Predictions of a model fitted to DFT for real and hypothetical materials (not first-principles results).

ML-r2SCAN gives Fr₃CdFe₅O₁₀ (P2₁/c, No. 14) a hole density-of-states effective mass of 6.5 mₑ.
ML-r2SCAN+rVV10 gives Rb₂Ba₂Sn₅HgTe₁₀ (P1, No. 1) a hole density-of-states effective mass of 1.62 mₑ.